formula  symmetry  case  method  remark  result
CuAl$_{3}$Te$_{5}$  P1, #1  vacancy on the Cu sublattice, growth conditions giving the lowest defect formation energy  ML-r2SCAN+rVV10 with HSE06 band edges  further charges may be stable  formation energy with Fermi level in mid gap -0.36 eV
La$_{6}$CoPd$_{2}$  P2$_{1}$/c, #14  -  ML-DFT (r2SCAN)  -  formation energy -0.36 eV per atom